Machine-learning estimates, not calculations

Calculations on the (Zr_Si + Lu_Si) complex in alpha-quartz silica with ML-predicted HSE06 yield a pair binding energy (neutral defects, positive means attraction) of 0.37 eV. Calculations on Co_i diffusion in cubic carbon (C) (Fd-3m, No. 227) (diamond-cubic, q=+2) with estimated r2SCAN yield a migration barrier of 1.02 eV. Calculations on the (Se_C + Cl_C) complex in 4H-silicon carbide with ML-predicted HSE06 yield a pair binding energy (Cl_C• + Se_C• → (Cl_C–Se_C)••, positive means attraction) of 0.22 eV. With ML-estimated HSE06, we obtain for La on Zr's site next to P on O's site in monoclinic ZrO2 (P21/c) (remark: shallow levels aren't counted) a (1+/0) defect level above the top of the valence band of 2.7 eV. Calculations on the (Fe_i + Y_Al) complex in aluminum nitride (AlN) with estimated HSE06 yield a pair binding energy (Y_Al× + Fe_i× + e⁻ → (Y_Al–Fe_i)′, positive means attraction) of 0.4 eV. With ML-HSE06, we obtain for Re on Ga's site next to interstitial Ni in β-Ga2O3 (C2/m) (remark: shallow levels aren't counted) a (2+/1+) defect level above the top of the valence band of 2.9 eV. With ML-HSE06, we obtain for Na on Sr's site next to Sn on Ti's site in tetragonal SrTiO3 (I4/mcm) (remark: shallow levels aren't counted) a (0/1-) defect level above the top of the valence band of 0.48 eV. Calculations on the (Si_O + Ge_Ti) complex in anatase titanium dioxide with ML-predicted HSE06 yield a pair binding energy (neutral defects, positive means attraction) of 0.74 eV. With surrogate HSE06, we obtain for Ba on B's site next to Na on B's site in BN (F-43m) (remark: shallow levels aren't counted) a (1+/0) defect level below the bottom of the conduction band of 4.36 eV. Calculations on V_La-mediated Cd_La diffusion in trigonal lanthanum oxide (La2O3) (P-3m1, No. 164) (hexagonal, q=-4) with estimated r2SCAN yield a migration barrier of 1.48 eV. With ML-estimated HSE06, we obtain for the (V_P + Hf_Ga) complex in gallium phosphide (GaP) a pair binding energy (p-type limit, EF = Ev, positive means attraction) of -0.3 eV. Calculations on the (Sn_Ga + Cu_Ga) complex in gallium nitride (GaN) with ML-HSE06 yield a pair binding energy (neutral defects, positive means attraction) of 3.02 eV. With ML-HSE06, we obtain for the (Zr_Hf + Mo_Hf) complex in monoclinic hafnium oxide (remark: shallow levels aren't counted) a (2+/1+) defect level above the top of the valence band of 2.57 eV. With ML-HSE06, we obtain for the (Ti_Si + Te_Si) complex in silicon (Si) a pair binding energy (EF = Ev + Eg/2, positive means attraction) of 0.49 eV. Calculations on the (Si_Ga + Na_In) complex in monoclinic IGZO (InGaZnO4) (P2/m, No. 10) (ordered alloy structure) with ML-predicted HSE06 yield a pair binding energy (neutral defects, positive means attraction) of 2.99 eV. With surrogate HSE06, we obtain for the (P_W + Hf_W) complex in tungstenite (tungsten disulfide) (P63/mmc, No. 194) a pair binding energy (Hf_W′ + P_W× → (Hf_W–P_W)′, positive means attraction) of 0.48 eV. With ML-predicted HSE06, we obtain for Ni on Si's site next to a vacancy of O in HfSiO4 (I41/amd) a pair binding energy (EF = Ev + Eg/2, positive means attraction) of 3.27 eV. Calculations on V_C-mediated Ni_C diffusion in cubic titanium carbide (TiC) (Fm-3m, No. 225) (rock-salt) with ML-predicted r2SCAN yield a migration barrier of 4.64 eV. Calculations on the (Sn_Ge + Cd_Ge) complex in germanium (Ge) with ML-predicted HSE06 (remark: shallow levels aren't counted) yield a (1-/2-) defect level above the top of the valence band of 0.2 eV. Calculations on the (Zn_Si + Pt_Si) complex in zinc-blende SiGe (ordered alloy structure) with estimated HSE06 (remark: shallow levels aren't counted) yield a (0/1-) defect level below the bottom of the conduction band of 0.63 eV. With ML-HSE06, we obtain for Sc on Si's site next to Ta on Si's site in β-Si3N4 (P63/m) (remark: shallow levels aren't counted) a (1+/0) defect level above the top of the valence band of 0.12 eV. With ML-estimated r2SCAN, we obtain for Mo_i diffusion in trigonal germanium dioxide (GeO2) (P3121, No. 152) (α-quartz, q=+1) a migration barrier of 0.86 eV. Calculations on the (C_i + Al_Sc) complex in cubic scandium oxide with surrogate HSE06 (remark: shallow levels aren't counted) yield a (0/1-) defect level above the top of the valence band of 4.11 eV. Calculations on the (H_i + B_Ca) complex in cubic calcium fluoride with surrogate HSE06 (remark: shallow levels aren't counted) yield a (3+/2+) defect level above the top of the valence band of 0.12 eV.